* amorphous Bi43Ti30Nb27 oxide: ML-DFT (r2SCAN) (remark: a learned potential made the glass) static dielectric constant 29.6
* non-crystalline Si₃₂.₆Y₈.₂O₂₂.₅N₃₆.₇: ML-DFT (r2SCAN) (remark: a learned potential made the glass) static dielectric constant 10.0
* non-crystalline Zn₁₈.₇Sn₁₀.₈Al₈.₃Ga₃.₇O₅₈.₄: ML-DFT (r2SCAN) (remark: a learned potential made the glass) static dielectric constant 12.7
* amorphous As46Si13Se41: ML-DFT (r2SCAN) (remark: a learned potential made the glass) static dielectric constant 9.5
* non-crystalline SrInTeSe (atomic ratio Sr:In:Te:Se = 28:9:50:13): ML-DFT (r2SCAN) (remark: a learned potential made the glass) static dielectric constant 19.4
* non-crystalline Si₁₈.₈Y₁₇.₄O₆₃.₈: ML-DFT (r2SCAN) (remark: a learned potential made the glass) static dielectric constant 10.4
* non-crystalline Si₃₂.₆Sr₃.₂O₅₅.₉N₈.₃: ML-DFT (r2SCAN) (remark: a learned potential made the glass) static dielectric constant 5.37
* amorphous Sn20Si26Ta29Se25: ML-DFT (r2SCAN) (remark: a learned potential made the glass) static dielectric constant 20.7
* non-crystalline La₂₀.₆Hf₁₁.₉Ta₃.₆O₆₃.₈: ML-DFT (r2SCAN) (remark: a learned potential made the glass) static dielectric constant 23.0
* non-crystalline Si₂₆.₃Al₄.₇P₂.₇O₆₆.₃: ML-DFT (r2SCAN) (remark: a learned potential made the glass) static dielectric constant 4.07
* non-crystalline Ti₃₁.₃Ca₃.₁O₆₅.₆: ML-DFT (r2SCAN) (remark: a learned potential made the glass) static dielectric constant 30.3
* non-crystalline P₂₃Si₅.₁Al₁.₈O₇₀.₂: ML-DFT (r2SCAN) (remark: a learned potential made the glass) static dielectric constant 4.65
* amorphous Zn64H32N4 at 1.900 g/cm³: ML-DFT (r2SCAN) (remark: a learned potential made the glass) static dielectric constant 14.4
* non-crystalline Ta₂₆.₈Hf₂O₇₁.₁: ML-DFT (r2SCAN) (remark: a learned potential made the glass) static dielectric constant 19.1
* non-crystalline Ta₂₅.₃Si₂.₇Pb₁.₈O₇₀.₃: ML-DFT (r2SCAN) (remark: a learned potential made the glass) static dielectric constant 17.1
* non-crystalline Ta₂₀.₇Ga₆.₉Ba₅.₂O₆₇.₂: ML-DFT (r2SCAN) (remark: a learned potential made the glass) static dielectric constant 15.5
* non-crystalline Al₂₇.₁Si₉.₂B₇.₄O₂₈.₇N₂₇.₆: ML-DFT (r2SCAN) (remark: a learned potential made the glass) static dielectric constant 8.3
* non-crystalline InSeS (atomic ratio In:Se:S = 13:12:75): ML-DFT (r2SCAN) (remark: a learned potential made the glass) static dielectric constant 8.5
* non-crystalline SnGeSe (atomic ratio Sn:Ge:Se = 3:24:73): ML-DFT (r2SCAN) (remark: a learned potential made the glass) static dielectric constant 8.3
* non-crystalline Zr₁₄Si₈.₉Ba₇.₄La₆.₆O₆₃.₁: ML-DFT (r2SCAN) (remark: a learned potential made the glass) static dielectric constant 16.1
* glassy HfO2–GeO2 (63 mol% HfO2, 37 mol% GeO2): ML-DFT (r2SCAN) (remark: a learned potential made the glass) static dielectric constant 14.1
* non-crystalline Al₁₆.₇Si₁₅.₇P₃.₂O₆₄.₄: ML-DFT (r2SCAN) (remark: a learned potential made the glass) static dielectric constant 5.26
* non-crystalline Ti₁₉.₁Nb₅.₉Si₄.₆Al₃.₃O₆₇.₁: ML-DFT (r2SCAN) (remark: a learned potential made the glass) static dielectric constant 19.8
* non-crystalline Al₁₈.₁Si₁₀.₄Hf₁₀O₄₈.₆N₁₂.₉: ML-DFT (r2SCAN) (remark: a learned potential made the glass) static dielectric constant 10.7